Machine-learning estimates, not calculations

{"formula": "trigonal Co2AlSi2(11-20) on top of CsCl-type HoHg(111)", "xc": "ML-predicted r2SCAN+rVV10", "work of separation [J/m²]": 2.6}
{"formula": "P21/m MoTe2(001) on Fm-3m NbN(100)", "xc": "ML-predicted r2SCAN+rVV10", "work of separation [J/m²]": 1.1}
{"formula": "P42/ncm AuI(001) on I4/mmm KrF2(112)", "xc": "ML-predicted r2SCAN+rVV10", "work of separation [J/m²]": 0.2}
{"formula": "cubic ScPt3(100) on top of cubic CdTe(100)", "xc": "ML-predicted r2SCAN+rVV10", "remark": "this method failed a lab check: work of separation", "work of separation [J/m²]": 2}
{"formula": "orthorhombic CaTi2O4(001) on top of tetragonal Sn(100)", "xc": "ML-predicted r2SCAN+rVV10", "work of separation [J/m²]": 1.4}
{"formula": "D03 Fe3Al(110) on top of monoclinic Pt3Si(10-1)", "xc": "ML-predicted r2SCAN+rVV10", "work of separation [J/m²]": 4}
{"formula": "monoclinic MgWO4(010) on top of rhombohedral SrNiF6(10-10)", "xc": "ML-predicted r2SCAN+rVV10", "work of separation [J/m²]": 0.5}
{"formula": "body-centered tetragonal In(001) on top of trirutile MgSb2O6(100)", "xc": "ML-predicted r2SCAN+rVV10", "remark": "this method failed a lab check: work of separation", "work of separation [J/m²]": 1.2}